# Predictions of a model fitted to DFT for materials that may not exist (not calculations)

| Compound | Space group | Case | Theory | Remark | Result |
|---|---|---|---|---|---|
| cubic Sr3MnTe10Rh2Pb3 | No. 227 | - | ML-r2SCAN+rVV10 | without LO-TO splitting | highest optical phonon frequency at Γ 185 cm^-1 |
| Ti2AuBe | P4/nmm | - | ML-DFT-LDA | - | B0 159 GPa |
| non-crystalline Si28Sb8Te64 (at.%) | - | - | ML-hybrid DFT (HSE06) | a learned potential made the glass | estimated energy gap excluding band tails 1.7 eV |
| K2LaMoO4(PO4) | Ibca | - | ML-DFT (r2SCAN) | - | conduction-band effective mass 6 m_0 |
| β-Al1.5In0.25Ga0.25O3/β-Al1.25In0.5Ga0.25O3 heterojunction (substrate: β-Al1.5In0.25Ga0.25O3(010)) | - | - | an ML model of a dielectric-dependent hybrid + SOC | this method failed a lab check | conduction-band edge of β-Al1.25In0.5Ga0.25O3 above that of β-Al1.5In0.25Ga0.25O3 -0.6 eV |
| monoclinic Cu5Rb3O4 | No. 14 | pair of Rb_Cu and Cu_Rb antisite defects, charge: 0 | ML-DFT (r2SCAN) | - | total energy change on exchanging the positions of two nearby atoms 1.8 eV |
| KLa3Se4 | P63/mmc | - | ML-r2SCAN+rVV10 | - | B0 49 GPa |
| rhombohedral TaAlPb2O6 | No. 146 | Bi on the Pb site | an ML model of the study of a defect (r2SCAN, against HSE06's band edges) | further charges may be stable | ΔHf of the defect at EF = E_VBM + Eg/2 in its most favorable growth limit 0.0 eV |